Sn4Y10N3 (I4/mmm)
functional: ML-r²SCAN
intensity reflection coefficient at 550 nm: 38 %